Surrogate-model predictions

We ran ML-r²SCAN+rVV10 on K(110) on SrMoO3(110) (cubic perovskite structure) (remark: this method has passed no lab check, and failed one on pairs that react) and found that its work of separation is 0.64 J/m².
When pyrite-type PdSb₂(111)/rhombohedral Ba₂PCl(011̄2) is calculated with ML-r²SCAN+rVV10 (remark: this method failed a lab check: work of separation), the work of separation is 1.17 J/m².
When orthorhombic PtSi(101)/orthorhombic CaBr₂(100) is calculated with ML-r²SCAN+rVV10 (remark: this method failed a lab check: work of separation), the work of separation is 0.46 J/m².
We ran ML-r²SCAN+rVV10 on Pm-3m LuMg(110) on P21/c Pd7Se2(001) and found that its work of separation is 3.85 J/m².
We ran ML-r²SCAN+rVV10 on Mo(110) in contact with ZnGa₂O₄(001) (spinel structure) (remark: this method failed a lab check: a work of adhesion's change between two substrates) and found that its work of separation is 1.8 J/m².
When pyrite-type PdSb₂(111)/hexagonal Hf₃Al₃C₅(0001) is calculated with ML-r²SCAN+rVV10, the work of separation is 2.82 J/m².
We ran ML-r²SCAN+rVV10 on rock-salt PaN(111)/tetragonal NiSi₃P₄(102) (remark: this method failed a lab check: work of separation) and found that its work of separation is 2.84 J/m².
We ran ML-r²SCAN+rVV10 on Pnna BiNbO4(010) on Pm-3m KMgH3(110) and found that its work of separation is 0.72 J/m².
We ran ML-r²SCAN+rVV10 on rhombohedral Y₂C(0001)/cubic SnF₃(100) (remark: this method failed a lab check: work of separation) and found that its work of separation is 4.34 J/m².
We ran ML-r²SCAN+rVV10 on Pmc21 ScAlN2(100) [wurtzite (11-20)] on R-3m BaNiF6(11-20) and found that its work of separation is 2.72 J/m².
We ran ML-r²SCAN+rVV10 on CrB-type TaB(111)/tetragonal MnO₂(100) (remark: this method failed a lab check: work of separation) and found that its work of separation is 3.27 J/m².
We ran ML-r²SCAN+rVV10 on P-3m1 La2O3(01-11) on R-3m RbDyS2(11-20) and found that its work of separation is 1.06 J/m².